Estimates for ideal, clean interfaces

Formula  Functional  Remark  Ideal work of separation [J m⁻²]
trigonal GaPO4(10-10) with an orthorhombic Co2Si(001) overlayer  ML-r2SCAN+rVV10  this method failed a lab check: work of separation  1